A fitted model's guesses for possibly hypothetical materials (not simulated directly):

[ML-HSE06] CuMg2GaSe4 in I-42m, substitutional Li impurity at the Mg site (LiMg) (remark: further charges may be stable): (0/-) charge transition level above the VBM = 0.32 eV
[ML-r²SCAN] La3Co2Al3 in C2/m, (001)-oriented surface: electron work function = 2.99 eV
[ML-r²SCAN] MgCu4Al8 in I4/mmm (remark: without LO-TO splitting): ω_max(Γ) = 391 cm^-1
[ML-r2SCAN+rVV10] La2InPd in I41/amd, (100)-oriented surface: electron work function = 3.16 eV
[ML-HSE06+SOC] MgS0.4375Te0.5625/Cd0.9375Mg0.0625S0.75Te0.25 on GaSb(110) (remark: this method failed a lab check): band offset CBM(Cd0.9375Mg0.0625S0.75Te0.25) − CBM(MgS0.4375Te0.5625) = -1.28 eV
[ML-GW (G0W0 from r2SCAN)] Li3PaF8 in I4/mmm: predicted band gap = 9.28 eV
[ML-r²SCAN] LaOs2/In2AsP(001) interface: energy per unit interface area = -1.31 J/m²
[ML-r²SCAN] ScCu/AlN(10-10) interface: energy per unit interface area = 0.85 J/m²